{"compound": "Na4Cu4W3O13", "space_group": "Fd-3m", "method": "ML-HSE", "estimated band gap [eV]": 3.02}
{"compound": "Y2Nb2HgAuC2", "space_group": "P63/mmc", "method": "ML-r²SCAN", "formation enthalpy [eV per atom]": -0.58}
{"compound": "tungsten carbide-structured molybdenum monocarbide (10−10)–titanium nitride (001) interface", "method": "ML-r2SCAN+rVV10", "remark": "this method failed a lab check", "ideal work of separation (W_sep) [J/m^2]": 2.53}
{"compound": "KCuSi10O21", "space_group": "P2/c", "method": "ML-r2SCAN+rVV10", "G [GPa]": 30.5}
{"compound": "P2C9N9Cl14O2F4", "space_group": "P-1", "method": "ML-r2SCAN+rVV10", "effective mass of electrons [m_e]": 18.9}
{"compound": "lanthanum gallate/La0.5Y0.5ScO3 interface grown on Ba0.5Sr0.5TiO3(001)", "method": "an ML model of a dielectric-dependent hybrid + spin-orbit coupling", "remark": "this method failed a lab check", "CBO (La0.5Y0.5ScO3 − LaGaO3) [eV]": 0.77}
{"compound": "ordered Ga0.25Al0.75N", "space_group": "P-43m", "system": "Si_{Al} center", "method": "ML-DD-RSH-CAM", "remark": "further charges may be stable", "E(+/0) - E_VBM [eV]": 5.35}
{"compound": "Sr2SnO4", "space_group": "I4/mmm", "system": "(101) slab, from the bulk band edges", "method": "ML-HSE", "E_vac − E_VBM [eV]": 5.39}
{"compound": "Mg2In5Bi4", "space_group": "P2/m", "system": "(010) slab", "method": "ML-r2SCAN+rVV10", "work function Φ [eV]": 4.08}
{"compound": "Lu2TiN3", "space_group": "I4/mmm", "method": "ML-r2SCAN+rVV10", "bulk modulus B_0 [GPa]": 217}
{"compound": "Ca2NiH4", "space_group": "C2/c", "method": "ML-r²SCAN", "static dielectric constant": 14.2}
{"compound": "C5H9N2O8Tm", "space_group": "C2221", "method": "ML-r2SCAN+rVV10", "effective mass of electrons [m_e]": 7.3}